Machine-learning estimates, not calculations

| compound | theory | remark | work of separation [J/m²] |
|---|---|---|---|
| P63/mmc AuSn(10-10) on I4/mcm SrS2(112) | ML-predicted r2SCAN+rVV10 | this method failed a lab check: work of separation | 0.8 |
| film of Pm-3m FeCo(110) on R-3m NaLuS2(10-14) | ML-predicted r2SCAN+rVV10 | this method failed a lab check: work of separation | 1.48 |
| film of Pmmn Cu3Ge(001) on P-6m2 WN(10-10) | ML-predicted r2SCAN+rVV10 | - | 1.27 |
| film of P63/mmc BaAgSb(10-10) on C2/c LaNbO4(110) | ML-predicted r2SCAN+rVV10 | - | 0.76 |
| P6/mmm LaCu2(10-11) on Fm-3m LaSe(100) | ML-predicted r2SCAN+rVV10 | - | 1.15 |
| film of Fm-3m Ag(111) on Fm-3m PtIn2(110) | ML-predicted r2SCAN+rVV10 | - | 1.84 |
| film of P6/mmm AlB2(10-11) on Pa-3 PdAs2(111) | ML-predicted r2SCAN+rVV10 | - | 2.1 |
| film of P4/mmm Ba2Nb5O9(001) on P-3m1 Li2CeP2(0001) | ML-predicted r2SCAN+rVV10 | this method failed a lab check: work of separation | 1.05 |
| film of I4/mmm Gd2BiO2(103) on Pnnm NiSb2(010) | ML-predicted r2SCAN+rVV10 | - | 0.87 |
| Pm-3m Ni3Ge(111) on Fm-3m Mg2Si(111) | ML-predicted r2SCAN+rVV10 | this method failed a lab check: work of separation | 1.92 |
| Os(0001) on LiNbO3(11−20) (lithium niobate structure) | ML-predicted r2SCAN+rVV10 | this method failed a lab check: a work of adhesion's change between two substrates | 1.49 |
| film of P63/mmc Nb4AlC3(0001) on Cmcm BaPdS2(110) | ML-predicted r2SCAN+rVV10 | this method failed a lab check: work of separation | 2.58 |
| Pnma Co2Si(101) on P6/mmm ScB2(11-20) | ML-predicted r2SCAN+rVV10 | - | 4.74 |
| film of F-43m BeTe(111)A on R-3m SmSI(0001) | ML-predicted r2SCAN+rVV10 | - | 0.42 |
| film of P63/mmc VP(10-10) on Fm-3m TaC(100) | ML-predicted r2SCAN+rVV10 | - | 1.24 |
| film of P63/mmc Cd(10-10) on Cmcm YGe(111) | ML-predicted r2SCAN+rVV10 | - | 1.43 |